Machine-learning estimates for known or invented materials (not first-principles results)

largely disordered Hf3Pd on amorphous HfO2 was studied in ML-r2SCAN (remark: a learned potential made the glass), where its W$_{sep}$ (unrelaxed) equals 4.09 J m-2. a Pd$_{3}$Co gate on a-HfO$_{2}$, interfacial oxygen 2 nm⁻² was studied in ML-r2SCAN (remark: a learned potential made the glass), where its W$_{sep}$ (unrelaxed) equals 1.98 J m-2. a Sr$_{3}$Ti gate on a-HfO$_{2}$ was studied in ML-r2SCAN (remark: a learned potential made the glass), where its W$_{sep}$ (unrelaxed) equals 2.84 J m-2. Within ML-r2SCAN, Co3Ta on amorphous SiO2 (remark: a learned potential made the glass) is found to have a W$_{sep}$ (unrelaxed) of 1.37 J m-2. Within ML-r2SCAN, a Hf$_{3}$Cu gate on a-Al$_{2}$O$_{3}$ (remark: a learned potential made the glass) is found to have a W$_{sep}$ (unrelaxed) of 3.53 J m-2. Within ML-r2SCAN, a crystalline Zr$_{3}$WN$_{4}$ gate on a-Al$_{2}$O$_{3}$ (remark: a learned potential made the glass) is found to have a W$_{sep}$ (unrelaxed) of 1.18 J m-2. a Re$_{3}$Ir gate on a-HfO$_{2}$ was studied in ML-r2SCAN (remark: a learned potential made the glass), where its W$_{sep}$ (unrelaxed) equals 2.50 J m-2. Within ML-r2SCAN, crystalline TiWC2 on amorphous ZrO2 (remark: a learned potential made the glass) is found to have a W$_{sep}$ (unrelaxed) of 1.63 J m-2. a largely disordered Tl$_{3}$Ti gate on a-HfO$_{2}$, interfacial oxygen 4.5 nm⁻² was studied in ML-r2SCAN (remark: a learned potential made the glass), where its W$_{sep}$ (unrelaxed) equals 2.69 J m-2. a crystalline Mo$_{3}$AlN$_{4}$ gate on a-HfSiO$_{4}$, interfacial oxygen 2 nm⁻² was studied in ML-r2SCAN (remark: a learned potential made the glass), where its W$_{sep}$ (unrelaxed) equals 2.16 J m-2. a Co$_{3}$W gate on a-ZrO$_{2}$ was studied in ML-r2SCAN (remark: a learned potential made the glass), where its W$_{sep}$ (unrelaxed) equals 2.37 J m-2. Within ML-r2SCAN, a Re$_{3}$Sn gate on a-HfSiO$_{4}$ (remark: a learned potential made the glass) is found to have a W$_{sep}$ (unrelaxed) of 0.28 J m-2. InBe on amorphous ZrO2 was studied in ML-r2SCAN (remark: a learned potential made the glass), where its W$_{sep}$ (unrelaxed) equals 1.95 J m-2. Os3Hf on amorphous ZrO2 was studied in ML-r2SCAN (remark: a learned potential made the glass), where its W$_{sep}$ (unrelaxed) equals 3.52 J m-2. a W$_{3}$Sn gate on a-SiO$_{2}$ was studied in ML-r2SCAN (remark: a learned potential made the glass), where its W$_{sep}$ (unrelaxed) equals 0.24 J m-2. Lu3Cd on amorphous Al2O3 was studied in ML-r2SCAN (remark: a learned potential made the glass), where its W$_{sep}$ (unrelaxed) equals 3.72 J m-2. a Sr$_{3}$Hf gate on a-HfSiO$_{4}$, interfacial oxygen 4.5 nm⁻² was studied in ML-r2SCAN (remark: a learned potential made the glass), where its W$_{sep}$ (unrelaxed) equals 2.55 J m-2. W3Ni on amorphous SiO2 was studied in ML-r2SCAN (remark: a learned potential made the glass), where its W$_{sep}$ (unrelaxed) equals 1.46 J m-2. a Be$_{3}$Co gate on a-HfO$_{2}$, interfacial oxygen 4.5 nm⁻² was studied in ML-r2SCAN (remark: a learned potential made the glass), where its W$_{sep}$ (unrelaxed) equals 3.84 J m-2. a ScNi gate on a-HfO$_{2}$ was studied in ML-r2SCAN (remark: a learned potential made the glass), where its W$_{sep}$ (unrelaxed) equals 3.50 J m-2. a Re$_{3}$Mg gate on a-ZrO$_{2}$ was studied in ML-r2SCAN (remark: a learned potential made the glass), where its W$_{sep}$ (unrelaxed) equals 2.60 J m-2. a crystalline CrTa gate on a-HfO$_{2}$ was studied in ML-r2SCAN (remark: a learned potential made the glass), where its W$_{sep}$ (unrelaxed) equals 3.41 J m-2. crystalline NiOs on amorphous Al2O3 with 2 O/nm² between them was studied in ML-r2SCAN (remark: a learned potential made the glass), where its W$_{sep}$ (unrelaxed) equals 1.58 J m-2. a crystalline Ni$_{3}$Ir gate on a-HfO$_{2}$ was studied in ML-r2SCAN (remark: a learned potential made the glass), where its W$_{sep}$ (unrelaxed) equals 1.59 J m-2.